{"compound": "Re-terminated rhenium diboride-structured ReB2(0001) covered by Al(111)", "method": "ML-r2SCAN+rVV10", "remark": "this method failed a lab check", "separation work [J m⁻²]": 4.10}
{"compound": "film of cubic FeS2(100) on rhombohedral CaPdF6(01-12)", "method": "ML-r2SCAN+rVV10", "remark": "this method failed a lab check", "ideal work of separation (W_sep) [J m⁻²]": 1.28}
{"compound": "Ba2Sr4ZnIn", "space_group": "Imm2", "method": "ML-r²SCAN", "estimated E_gap [eV]": 0.00}
{"compound": "Fr2NaF6", "space_group": "I4/mmm", "method": "ML-r²SCAN", "hole effective mass m_h* [m_0]": 10.7}